Values estimated by a neural network for materials that may not exist (not calculations)

## double-layer SiAs₂
ML-r2SCAN+rVV10 results
remark: this method failed a lab check
work of separation: 0.291 J/m²

## BaRhSn₄ (Cmcm, orthorhombic), (010)-oriented surface
ML-r2SCAN+rVV10 results
surface energy: 0.73 J/m²

## La2YP5C4 (P21/c), As on C's site
ML-DD-RSH-CAM results
remark: further charges may be stable
transition level above valence band (0/-1): 0.67 eV

## In (101) coating on YOF (0001) (rhombohedral oxyfluoride type)
ML-r2SCAN+rVV10 results
remark: this method failed a lab check
work of separation: 0.32 J/m²

## LaCoRhGa2 (P4/nmm), (001) surface
ML-r2SCAN meta-GGA results
surface energy: 1.38 J/m²

## NiFe₂SiO₆ (P1̄, triclinic)
ML-r2SCAN+U results
hole mass: 5.8 m_e

## monoclinic V₂O₅ (001) covered by cubic RuAl (110)
ML-r2SCAN+rVV10 with HSE06 band edges results
remark: this method failed a lab check
electron barrier: 0.27 eV

## MoAg (Fd3̄m, cubic), (211)-oriented surface
ML-DFT (PBEsol) results
work function: 4.27 eV